monolayer SnSe on TiS2
functional: ML-r²SCAN+rVV10 with HSE06 band edges
remark: this method failed a lab check
Ec − EF at the interface: 1.6 eV

Hf6CoZn5 (Immm, #71)
functional: ML-r2SCAN
predicted Eg: 0.0 eV